Surrogate-model predictions

When the C_Ga–F_O center in β-gallium oxide is calculated with ML-HSE06, the binding energy of the complex (Fermi level in the middle of the gap, energy cost of separating the pair) is 0.42 eV.

We ran estimated HSE06 on interstitial Li next to interstitial Li in monoclinic HfO2 (P21/c) and found that its binding energy of the complex (Li_i⁻ + Li_i⁺ -> (Li_i–Li_i)⁰, energy cost of separating the pair) is 0.75 eV.